Estimates for ideal, clean interfaces

hexagonal Hf(10-11) on a tetragonal AuBr(001) substrate was studied in ML-r²SCAN+rVV10 (remark: this method failed a lab check: work of separation), where its work per unit area to separate the interface into two free surfaces equals 3.32 J/m².

rhombohedral Bi(0001) on a hexagonal Ti2AlN(0001) substrate was studied in ML-r²SCAN+rVV10, where its work per unit area to separate the interface into two free surfaces equals 1.68 J/m².

Y(0001) on top of NaCl(001) was studied in ML-r²SCAN+rVV10 (remark: this method failed a lab check: a work of adhesion's change between two substrates), where its reversible work per unit area to separate the interface into two free surfaces equals 0.43 J/m².

Within ML-r²SCAN+rVV10, orthorhombic NiSi(001) on an orthorhombic SrCaGe(001) substrate (remark: this method failed a lab check: work of separation) is found to have a work per unit area to separate the interface into two free surfaces of 1.91 J/m².

tetragonal Pt3Ge(211) on a cubic TbMg(111) substrate was studied in ML-r²SCAN+rVV10, where its work per unit area to separate the interface into two free surfaces equals 3.99 J/m².

Within ML-r²SCAN+rVV10, orthorhombic Mo2C(111) on a tetragonal NbAs(101) substrate is found to have a work per unit area to separate the interface into two free surfaces of 3.44 J/m².

Within ML-r²SCAN+rVV10, Cu(111) on top of CaMoO4(112) (remark: this method failed a lab check: a work of adhesion's change between two substrates) is found to have a reversible work per unit area to separate the interface into two free surfaces of 0.7 J/m².

orthorhombic Pd3S(001) on a cubic TiC(100) substrate was studied in ML-r²SCAN+rVV10, where its work per unit area to separate the interface into two free surfaces equals 2.19 J/m².

Within ML-r²SCAN+rVV10, Pm-3n Cr3Si(110) on Pnma GeS(100) (remark: this method failed a lab check: work of separation) is found to have a work per unit area to separate the interface into two free surfaces of 3.44 J/m².

trigonal MgBe2N2(0001) on an orthorhombic BiTaO4(100) substrate was studied in ML-r²SCAN+rVV10, where its work per unit area to separate the interface into two free surfaces equals 1.26 J/m².

orthorhombic SrH2(001) on a rhombohedral LaCuO2(01-12) substrate was studied in ML-r²SCAN+rVV10, where its work per unit area to separate the interface into two free surfaces equals 1.14 J/m².

trigonal TiSe2(0001) on a cubic YAg(111) substrate was studied in ML-r²SCAN+rVV10, where its work per unit area to separate the interface into two free surfaces equals 2.04 J/m².

orthorhombic RuAl2(111) on a monoclinic In2Ge2O7(010) substrate was studied in ML-r²SCAN+rVV10, where its work per unit area to separate the interface into two free surfaces equals 2.85 J/m².

Fm-3m PtSn2(110) on Im-3m W(110) was studied in ML-r²SCAN+rVV10, where its work per unit area to separate the interface into two free surfaces equals 3.32 J/m².

Within ML-r²SCAN+rVV10, hexagonal AuSn(10-11) on a trigonal PtSe2(0001) substrate is found to have a work per unit area to separate the interface into two free surfaces of 0.63 J/m².

Within ML-r²SCAN+rVV10, tetragonal Pt3Ge(101) on a cubic Al(100) substrate is found to have a work per unit area to separate the interface into two free surfaces of 3.68 J/m².

Pa-3 PdSb2(100) on P63/m LaBr3(11-20) was studied in ML-r²SCAN+rVV10 (remark: this method failed a lab check: work of separation), where its work per unit area to separate the interface into two free surfaces equals 0.26 J/m².

cubic BaMoO3(100) on a cubic TiNiSn(100) substrate was studied in ML-r²SCAN+rVV10 (remark: this method failed a lab check: work of separation), where its work per unit area to separate the interface into two free surfaces equals 2.49 J/m².

Within ML-r²SCAN+rVV10, Fd-3m LaNi2(110) on Pm-3m TiTc(110) is found to have a work per unit area to separate the interface into two free surfaces of 3.53 J/m².

Within ML-r²SCAN+rVV10, P6/mmm Li3N(11-20) on P-6m2 GaSe(0001) is found to have a work per unit area to separate the interface into two free surfaces of 0.62 J/m².

R-3m RbTmO2(0001) on Cmcm Sr3Sn2O7(100) was studied in ML-r²SCAN+rVV10, where its work per unit area to separate the interface into two free surfaces equals 0.39 J/m².

Within ML-r²SCAN+rVV10, Pb(111) on top of HfSi2(111) (remark: this method has passed no lab check, and failed one on pairs that react) is found to have a reversible work per unit area to separate the interface into two free surfaces of 1.19 J/m².

Within ML-r²SCAN+rVV10, tetragonal In(110) on a cubic Li3Sb(111) substrate (remark: this method failed a lab check: work of separation) is found to have a work per unit area to separate the interface into two free surfaces of 0.68 J/m².

Within ML-r²SCAN+rVV10, cubic KHgF3(110) on a tetragonal CuInS2(110) substrate is found to have a work per unit area to separate the interface into two free surfaces of 0.95 J/m².

Within ML-r²SCAN+rVV10, tetragonal NbAs(001) on an orthorhombic Bi2SiO5(100) substrate (remark: this method failed a lab check: work of separation) is found to have a work per unit area to separate the interface into two free surfaces of 3.49 J/m².

Within ML-r²SCAN+rVV10, cubic SrMg(110) on a hexagonal NbB2(10-11) substrate is found to have a work per unit area to separate the interface into two free surfaces of 2.03 J/m².

Within ML-r²SCAN+rVV10, Pnma GeSe(100) on P42/mnm FeF2(101) is found to have a work per unit area to separate the interface into two free surfaces of 0.47 J/m².

Within ML-r²SCAN+rVV10, rhombohedral LiPb(11-20) on a tetragonal CuInSe2(110) substrate (remark: this method failed a lab check: work of separation) is found to have a work per unit area to separate the interface into two free surfaces of 0.71 J/m².

P-6m2 MoP(10-10) on Im-3m W(100) was studied in ML-r²SCAN+rVV10, where its work per unit area to separate the interface into two free surfaces equals 5.64 J/m².

Within ML-r²SCAN+rVV10, orthorhombic FeAl3Si2(001) on a tetragonal CuPN2(101) substrate (remark: this method failed a lab check: work of separation) is found to have a work per unit area to separate the interface into two free surfaces of 3.14 J/m².

Within ML-r²SCAN+rVV10, rhombohedral Sr2NBr(0001) on a rhombohedral TlBiTe2(0001) substrate is found to have a work per unit area to separate the interface into two free surfaces of 0.21 J/m².

Within ML-r²SCAN+rVV10, tetragonal PrOI(001) on a trigonal La2O2S(0001) substrate is found to have a work per unit area to separate the interface into two free surfaces of 0.22 J/m².